Surrogate-model predictions

According to ML-r2SCAN+rVV10, half-Heusler LiAlSi (100) on orthorhombic SrHfO₃ (010) has a work of separation of 2 J/m². At the ML-r2SCAN+rVV10 level, hexagonal Tb (0001) on hexagonal ZrNi₃ (10-11) shows a work of separation of 4.03 J/m². According to ML-r2SCAN+rVV10, cubic TiRu (110) on monoclinic TaSe₃ (001) has a work of separation of 2.44 J/m². According to ML-r2SCAN+rVV10, Fm-3m Yb(111) on Fm-3m AgCl(100) (remark: this method failed a lab check: work of separation) has a work of separation of 1.64 J/m². At the ML-r2SCAN+rVV10 level, cubic HfW₂ (111) on α-Ti₃AlC₂ (0001) shows a work of separation of 5.66 J/m². At the ML-r2SCAN+rVV10 level, I4/mmm Gd2BiO2(101) on I4/mmm In(001) shows a work of separation of 0.81 J/m². According to ML-r2SCAN+rVV10, face-centered cubic Ag (111) on cubic YB₆ (111) has a work of separation of 1.64 J/m². According to ML-r2SCAN+rVV10, rutile IrO₂ (110) on perovskite Ti₃AlN (100) has a work of separation of 4.68 J/m². According to ML-r2SCAN+rVV10, tetragonal Zr₃Te (101) on hexagonal Ta₄AlC₃ (0001) has a work of separation of 3.32 J/m². According to ML-r2SCAN+rVV10, cubic NdB₆ (111) on palmierite-type Ba₃V₂O₈ (0001) (remark: this method failed a lab check: work of separation) has a work of separation of 0.73 J/m². At the ML-r2SCAN+rVV10 level, monoclinic SrSiO₃ (11-1) on trirutile ZnSb₂O₆ (101) shows a work of separation of 1.1 J/m². At the ML-r2SCAN+rVV10 level, Pt(001) on TiAl-ended Ti3AlN(001) (antiperovskite structure) (remark: this method has passed no lab check, and failed one on pairs that react) shows a work of separation of 5.35 J/m².